At the ML-r²SCAN+rVV10 level, CsKNpS3 (space group #15) shows a density of 4.42 g/cm^3.
At the ML-r²SCAN+SOC level, Cs3InAs2 (space group #3) shows an Eg (r2SCAN+SOC) of 0.89 eV.
According to ML-r2SCAN meta-GGA, Sr2Zn (space group #12) has a negative of the ratio of the real to the imaginary part of the permittivity at 633 nm of 1.31.
According to ML-r²SCAN+rVV10 shifted to the HSE06 gap, Cs5Pu2UCuPb2Se11 (space group #2) has an absorption threshold for vertical transitions at α = 1 μm⁻¹ of 1.45 eV.
At the ML-r²SCAN shifted to the HSE06 gap level, Ca2GaNbO6 (space group #166) shows an ordinary refractive index at 589 nm of 2.09.
At the ML-r2SCAN meta-GGA level, TaCr4Re2Ni4Pt (space group #99) shows a cohesive energy with SOC of 5.02 eV per atom.
According to ML-HSE06 hybrid DFT, CsGdHgS3 (space group #63) has an estimated smallest direct band-gap energy Eg,dir of 2.98 eV.
According to ML-r2SCAN meta-GGA, Mn3Fe9Se4S8 (space group #8) has a minimum phonon thermal conductivity of 0.645 W/(m K).